# A fitted model's guesses (not calculations)

Calculations on the (102) surface plane of Mn1 Pt6 Sn1 in No. 123 with ML-DFT (r2SCAN) yield an adsorption energy of H by r2SCAN of -0.7 eV. Calculations on the (101) surface of Nd2SiO5 in Pnma with ML-RPBE yield an adsorption energy of N by RPBE of 2.2 eV.